Provenance: each value below was estimated by a machine-learned model emulating the named method, and none was calculated or measured. Some random noise has been added.

Our estimated HSE estimate of the E_bind (positive means attraction) for neutral pair from neutral constituents for cobalt replacing indium next to an interstitial niobium atom in bixbyite In2O3 is 2.53 eV.
Based on estimated r2SCAN+rVV10, the relaxed work of separation for the Au(111)/AlF<sub>3</sub>(11-20) (rhombohedral trifluoride type) interface after the addition of an amount of oxygen equivalent to 1/4 ML (remark: this method failed a lab check: a work of adhesion's change between two substrates) is estimated at 0.32 J/m2.
Estimated HSE | a defect pair of a Ge-on-Hf substitution and a Co-on-Hf substitution in monoclinic ordered Hf0.5Zr0.5O2 (Pc, #7, atomically ordered alloy) | binding energy (positive if they attract) (between neutral defects) | 1.0 eV
Density functional theory with estimated r²SCAN puts the work of adhesion (energy per area to part the interface into relaxed surfaces, leaving the impurity where the energy is lower) for Cr(110)/TaN-terminated TaN(11-21) (ε-TaN structure) with phosphorus impurities at 1.4e15 cm⁻² between film and substrate (remark: not checked against measurements) at 2.2 J/m2.
If estimated r²SCAN is used for the interface between Pd(111) and C-terminated WC(0001) (tungsten carbide type) containing boron at 8.0 atoms per nm² (remark: not checked against measurements), the resulting relaxed work of adhesion is 2.23 J/m2.
Question: For interstitial Cr next to interstitial N in Cu2O (Pn-3m), what is the complex binding energy (neutral pair from neutral constituents, energy cost of separating the pair) in estimated HSE? Answer: about 4.5 eV.
